Q: What does ML-r2SCAN+rVV10 give for MgZnSnTe4 (I-4, no. 82) (at 300 K)?
A: The κ-weighted median phonon speed is 1.59 km s⁻¹.